# Learned estimates of DFT results for materials that may not exist (not first-principles results)

Within ML-r2SCAN meta-GGA, the (001) surface of Li4CdZnGe2O8 (P2/c) is found to have a VBM depth below vacuum of 6.32 eV.
the orthorhombic Cs$_{3}$SrSn$_{2}$Br$_{9}$ (100) surface (No. 62) was studied in ML-r2SCAN+rVV10, where its VBM depth below vacuum equals 5.51 eV.
the orthorhombic Cs$_{3}$Ba$_{2}$SrBi$_{3}$ (001) surface (No. 38) was studied in ML-r2SCAN+rVV10, where its VBM depth below vacuum equals 1.93 eV.
the orthorhombic ScMn$_{3}$Cu$_{4}$Sn$_{4}$Se$_{9}$S$_{3}$ (001) surface (No. 36) was studied in ML-r2SCAN meta-GGA, where its VBM depth below vacuum equals 5.14 eV.
Within ML-r2SCAN meta-GGA, the distorted inverse spinel lithium copper vanadate (001) surface is found to have a VBM depth below vacuum of 6.74 eV.
the orthorhombic RbCa$_{2}$Cl$_{5}$ (100) surface (No. 65) was studied in ML-r2SCAN+rVV10, where its VBM depth below vacuum equals 7.13 eV.
the tetragonal LiCdInS$_{3}$ (110) surface (No. 122) was studied in ML-r2SCAN+rVV10, where its VBM depth below vacuum equals 6.47 eV.
The (100) surface of LiLa2US6 (P21/c) was studied in ML-r2SCAN meta-GGA, where its VBM depth below vacuum equals 5.29 eV.
The (110) surface of Sr2BeGe2O7 (C2/c) was studied in ML-r2SCAN meta-GGA, where its VBM depth below vacuum equals 6.39 eV.
Within ML-r2SCAN+rVV10, the monoclinic Ba$_{2}$CdSbP (001) surface (No. 11) is found to have a VBM depth below vacuum of 2.69 eV.
Within ML-r2SCAN+rVV10, the tetragonal Li$_{2}$BaI$_{4}$ (103) surface (No. 122) is found to have a VBM depth below vacuum of 6.37 eV.
The (101) surface of tetragonal vanadyl phosphate (VO(PO$_{4}$)) (No. 129) was studied in ML-r2SCAN+rVV10, where its VBM depth below vacuum equals 8.08 eV.